Approximate values from a learned model for real and hypothetical materials (not simulated directly):

ML-r²SCAN run on Bi4Mg3Gd2S12 (space group P-1, triclinic) finished: C12 = 31 GPa
ML-r²SCAN run on Ru5Ta2SiB2 (space group P4/mbm, tetragonal) finished: reflectance at a wavelength of 650 nm = 51.3 %
ML-r²SCAN + SOC run on Si39C41 (space group P1, triclinic) finished: linear spin-splitting coefficient of the conduction band = 0.0179 eV Å
ML-r²SCAN run on Ca2YAgSe4 (space group P2/m) finished: v_m = 2.72 km/s
ML-r²SCAN+rVV10 run on tetragonal MoSi2(110) covered by trigonal MgBr2(0001) finished: shortest nearest-neighbour distance across the interface = 3.31 Å
ML-r²SCAN+U and HSE06 run on La2Ca4O7 (space group Cmce, orthorhombic) finished: vibrational frequency with the highest IR intensity = 221 1/cm
ML-r²SCAN+rVV10 run on rhombohedral Ti5Al2C3(0001) covered by orthorhombic Cu3Ge(100) finished: junction contact potential = 0.02 eV
ML-r²SCAN+U and HSE06 run on Li3FeVP4O14 (space group P1, triclinic) finished: refr. index = 1.629
ML-r²SCAN run on KBP2S6 (space group P2_1, monoclinic), 300 K finished: anharmonic linewidth/frequency (heat-capacity-weighted, %) = 3.31
ML-r²SCAN run on Au5Ru24 (space group I-43m, cubic) finished: magnitude of the spin polarisation of the Fermi-level density of states = 2.1 %
ML-r²SCAN+rVV10 run on SnNaKSi3As6 (space group C2/c, monoclinic) finished: SOC-corrected cohesive energy = 3.43 eV atom⁻¹
ML-r²SCAN+rVV10 shifted to the HSE06 gap run on C14H11CrNO2 (space group Cm, monoclinic) finished: energy at which direct absorption first reaches 1 per micrometre = 4.01 eV
ML-r²SCAN+rVV10 run on Rb6Na16As4Pd3Se8 (space group Imma), at 300 K finished: median phonon scattering time for heat-carrying modes = 7.0 ps
ML-r²SCAN run on Rh4Mo3 (space group Immm, orthorhombic) finished: ε_2^inter(5 eV) = 9.2
ML-r²SCAN+rVV10 run on ZnAgCaCl5 (space group C2/c, monoclinic) finished: m_h* (DOS) = 5.9 m0
ML-r²SCAN run on ordered Ti2.5Zr2.5Si3 (space group Amm2, orthorhombic) finished: average imaginary part of the interband relative permittivity (800–2500 nm) = 29.3